Output of a DFT surrogate for known or invented materials (not simulated directly)

According to ML-r²SCAN, Sc4AlZnPt18 (space group P-4m2, no. 115) has a plasma frequency of 4.1 eV.
At the ML-r²SCAN level, SrAuSn2 (space group P21/m, no. 11) shows a plasma frequency of 4.1 eV.
According to ML-r²SCAN, ZnHfN (space group Pmma) has a plasma frequency of 4.7 eV.
According to ML-r²SCAN, Ti2Co12C7 (space group P-1, no. 2) has a plasma frequency of 1.6 eV.
At the ML-r²SCAN level, Ca4HfMg3Sc2Ta2 (space group Pmmn, no. 59) shows a plasma frequency of 2.2 eV.
According to ML-r²SCAN, Hf2Pd (space group Cm, no. 8) has a plasma frequency of 3.0 eV.
According to ML-r²SCAN, Ti3Fe4Ir (space group P4/mmm) has a plasma frequency of 3.7 eV.
According to ML-r²SCAN, MoRh2Ca2 (space group Cmmm) has a plasma frequency of 4.3 eV.